Estimates for ideal, clean interfaces

Within ML-r²SCAN+rVV10, TiAl(101) in contact with Ti-terminated Ti2GaC(0001) (211 MAX structure) (remark: this method has passed no lab check, and failed one on pairs that react) is found to have an interface separation energy of 4.03 J/m^2.

Within ML-r²SCAN+rVV10, MnPt(101) on top of TbHg(100) is found to have a work of separation per unit area of 3.26 J/m^2.

Within ML-r²SCAN+rVV10, Pt(111) on top of Cu6Sn5(110) is found to have a work of separation per unit area of 3.13 J/m^2.

Within ML-r²SCAN+rVV10, Mg(0001) on top of Pt(110) is found to have a work of separation per unit area of 4.28 J/m^2.

P-3m1 CaMg2As2(0001) on P-3m1 BaMg2As2(0001) was studied in ML-r²SCAN+rVV10, where its work of separation per unit area equals 1.61 J/m^2.

Within ML-r²SCAN+rVV10, I4/mmm Y2BiO2(103) on Amm2 BaTiO3(010) (remark: this method failed a lab check: work of separation) is found to have a work of separation per unit area of 1.36 J/m^2.

Within ML-r²SCAN+rVV10, Pm-3n Mo3Ga(110) on C2/c Nb2O5(111) (remark: this method failed a lab check: work of separation) is found to have a work of separation per unit area of 2.52 J/m^2.

P21/m MoTe2(001) on P63mc GaN(10-10) was studied in ML-r²SCAN+rVV10 (remark: this method failed a lab check: work of separation), where its work of separation per unit area equals 0.45 J/m^2.